P21/c Ca3WO6(001) on P63/m Si3N4(0001)
functional: ML-r2SCAN+rVV10
shortest interatomic distance across the interface: 1.7 Å

P63/mcm Sc5Si3(10-10) on P-3m1 La2O2S(01-11)
functional: ML-r2SCAN+rVV10
shortest interatomic distance across the interface: 2.0 Å

P42/mnm IrO2(110) on Pm-3m CsPbF3(100)
functional: ML-r2SCAN+rVV10
shortest interatomic distance across the interface: 2.0 Å

cubic SrMg(110)/trigonal ZrSe₂(0001) junction
functional: ML-r2SCAN+rVV10
shortest interatomic distance across the interface: 2.7 Å

cubic SrS(100)/orthorhombic AlGaN₂(110) [wurtzite (10-10)] junction, fit 2
functional: ML-r2SCAN+rVV10
shortest interatomic distance across the interface: 2.4 Å

P63/mmc Li3P(0001) on Pmn21 AgCd2GaS4(100)
functional: ML-r2SCAN+rVV10
shortest interatomic distance across the interface: 2.3 Å

Pnma PtSi(101) on Fd-3m Ge(110), fit 2
functional: ML-r2SCAN+rVV10
shortest interatomic distance across the interface: 2.4 Å

tetragonal AgYTe₂(100)/tetragonal Sr₂TiO₄(001) junction
functional: ML-r2SCAN+rVV10
shortest interatomic distance across the interface: 3.2 Å

WC-type ZrTe(101̄1)/rhombohedral NdAlO₃(011̄2) junction
functional: ML-r2SCAN+rVV10
shortest interatomic distance across the interface: 2.0 Å

Fm-3m SrCl2(111) on R-3m SnSb2Te4(0001)
functional: ML-r2SCAN+rVV10
shortest interatomic distance across the interface: 3.6 Å

cubic Ag₂O(110)/monoclinic TaON(111̄) junction
functional: ML-r2SCAN+rVV10
shortest interatomic distance across the interface: 2.0 Å

cubic Cs₂PbCl₆(111)/orthorhombic SrBi₂Ta₂O₉(100) junction
functional: ML-r2SCAN+rVV10
shortest interatomic distance across the interface: 2.9 Å

cubic BeSe(110)/tetragonal AlInP₂(112) [zincblende (110)] junction
functional: ML-r2SCAN+rVV10
shortest interatomic distance across the interface: 2.2 Å

orthorhombic Ag₂BaSnSe₄(001)/hexagonal BN(0001) junction
functional: ML-r2SCAN+rVV10
shortest interatomic distance across the interface: 3.4 Å

perovskite YScO₃(001)/cubic Tl₂PtCl₆(110) junction, fit 2
functional: ML-r2SCAN+rVV10
shortest interatomic distance across the interface: 2.4 Å

tetragonal TaMoN(001)/cubic ZnSe(110) junction
functional: ML-r2SCAN+rVV10
shortest interatomic distance across the interface: 2.7 Å